orthorhombic Al4 Ga1 P5 (Imm2, orthorhombic), Ga-site Fe
functional: ML-r2SCAN with HSE06 band edges
remark: further charges may be stable
transition level above valence band (0/-1): 1.29 eV